Compound; Symmetry; Case; Method; Remark; Result
SnWMg₂; P4/mmm; -; ML-DFT (r2SCAN); -; smallest principal plasma frequency 3.89 eV
SrNbIr; Pmmm; -; ML-DFT (r2SCAN); -; ε2^inter(1 eV) 15.6
Si6GaSn; P4/mmm; -; ML-DFT (r2SCAN); -; cohesion energy 4.07 eV/atom
AlCuBr₃Cl; P1; -; ML-r²SCAN+rVV10; -; density-of-states mass of conduction electrons 0.36 mₑ
La6Pt13Cu4; Im-3m; -; ML-DFT (r2SCAN); -; volume-normalized absorption cross section of a small nanosphere in water (400–700 nm) 14.1 μm²/μm³
BaIn2O4; P21/m; Cl on O's site; ML-hybrid DFT (HSE06); further charges may be stable; (+/0) defect level below the bottom of the conduction band 0.02 eV
ordered Bi₂Te₀.₅S₂.₅(001); P4/n; from the bulk band edges; ML-r²SCAN+rVV10; -; electron affinity 4.75 eV
MnNi2Cu; P23; -; ML-DFT (r2SCAN); -; universal elastic anisotropy index 0.41
CaIn₂H₆C₃O₁₀; I4̄2d; -; ML-r²SCAN+rVV10; -; mdh* 13.3 mₑ
rock-salt potassium hydride; -; -; ML-r²SCAN with spin–orbit coupling; -; valence-band spin splitting 0.00 meV
CdH₁₅C₁₅N₁₁O₂; Pm; -; ML-r²SCAN with spin–orbit coupling; -; r2SCAN band gap with spin-orbit coupling 4.05 eV
Na6Hf3In2Br14F10; Cm; -; ML-r²SCAN with spin–orbit coupling; -; valence-band spin-splitting constant 0.1058 eV Å